- Al3Zn2 (space group P4/mbm): ML-DFT (r2SCAN) absorptive part of the interband relative permittivity at 1 eV 67